# Predictions of a model fitted to DFT for materials that may not exist

Task: estimate the ML-r2SCAN with HSE06's shift result for a-Ge32As17Te40Se11 (at.%) (remark: a learned potential made the glass; this method failed a lab check).
Answer: estimated Tauc optical gap 0.62 eV

Q: What does ML-r2SCAN with HSE06's shift give for amorphous Ta44Al38Ti18 oxide (remark: a learned potential made the glass; this method failed a lab check)?
A: The estimated Tauc optical gap is 4.44 eV.

Task: estimate the ML-r2SCAN with HSE06's shift result for a-Ge50Si8Te37Se5 (at.%) (remark: a learned potential made the glass; this method failed a lab check).
Answer: estimated Tauc optical gap 0.48 eV

Task: estimate the ML-r2SCAN with HSE06's shift result for a-Hf0.74Si0.17Al0.09O0.917N0.692 (remark: a learned potential made the glass; this method failed a lab check).
Answer: estimated Tauc optical gap 3.64 eV

Task: estimate the ML-r2SCAN with HSE06's shift result for a-Al0.66B0.34O0.766N0.49 (remark: a learned potential made the glass; this method failed a lab check).
Answer: estimated Tauc optical gap 5.01 eV

Task: estimate the ML-r2SCAN with HSE06's shift result for a-(SiO2)0.734(B2O3)0.215(Li2O)0.051 (remark: a learned potential made the glass; this method failed a lab check).
Answer: estimated Tauc optical gap 7.90 eV

Q: What does ML-r2SCAN with HSE06's shift give for a-Zr0.91Ge0.09O1.263N0.491 (remark: a learned potential made the glass; this method failed a lab check)?
A: The estimated Tauc optical gap is 3.46 eV.

Q: What does ML-r2SCAN with HSE06's shift give for a-(SnO2)0.485(In2O3)0.212(WO3)0.303 (remark: a learned potential made the glass; this method failed a lab check)?
A: The estimated Tauc optical gap is 3.43 eV.